Machine-learning estimates, not calculations

With ML-predicted HSE06, we obtain for the iron-niobium pair (Fe_i–Nb_Zr) in monoclinic O2Zr a pairing energy (Fermi level at the host's own trapped hole's level, positive = bound) of -0.44 eV.
Calculations on the oxygen-tantalum pair (O_i–Ta_Zn) in OZn with surrogate HSE06 yield a pairing energy ((Ta_Zn–O_i)^2+ from Ta_Zn^2+ + O_i^0, positive = bound) of 0.43 eV.
Calculations on the zirconium-iodine pair (Zr_Si–I_N) in beta-N4Si3 with estimated HSE06 yield a pairing energy ((I_N–Zr_Si)^+ from I_N^+ + Zr_Si^0, positive = bound) of 1.37 eV.
Calculations on the iron-calcium pair (Fe_Al–Ca_Al) in sapphire (Al2O3) with surrogate HSE06 yield a pairing energy (Fermi energy at mid-gap, positive = bound) of 0.24 eV.
With ML-estimated HSE06, we obtain for Ba on C's site next to Si on C's site in 4H-SiC (space group P63mc) a pairing energy ((Ba_C–Si_C)^4+ from Ba_C^2+ + Si_C^+ + h⁺, positive = bound) of 1.05 eV.
With ML-predicted HSE06, we obtain for the tungsten-tungsten pair (W_Hf–W_Hf) in monoclinic HfO2 (space group P21/c) a pairing energy (Fermi energy at mid-gap, positive = bound) of 0.09 eV.
Calculations on the zinc-silicon pair (Zn_S–Si_Zn) in zinc blende SZn with ML-estimated HSE06 yield a pairing energy ((Si_Zn–Zn_S)^+ from Si_Zn^+ + Zn_S^0, positive = bound) of 2.08 eV.
Calculations on the iron-gallium pair (Fe_i–Ga_Mg) in MgO with ML-estimated HSE06 yield a pairing energy ((Ga_Mg–Fe_i)^0 from Ga_Mg^0 + Fe_i^0, positive = bound) of 0.86 eV.